Surrogate-model predictions

Calculations on the complex formed by Se on the O site and W on the Hf site (SeO–WHf) in monoclinic hafnia with surrogate HSE yield an E_bind (isolated defects minus complex) for Se_O (q = 0) + W_Hf (q = 0) -> (Se_O-W_Hf) (q = 0) of 0.67 eV.